Predictions of a model fitted to DFT (not calculations):

YAlCl6 (P-1) / ML-DFT (r2SCAN) / modulus of rigidity (G) 6.3 GPa
NpNaKCl6 (P-1) / ML-r2SCAN+U / estimated bandgap 2.25 eV
IrH2 (Fm-3m) / ML-DFT (r2SCAN) / ρ(300 K) 10.9 micro-ohm cm
Al0.9375Ga0.0625As0.75P0.25/InxGa1−xP (x = 0.3125) interface, (001) orientation, at the in-plane lattice constant of GaAs / ML-HSE06 + SOC (remark: this method failed a lab check) / barrier height for holes going from the first layer to the second layer -0.20 eV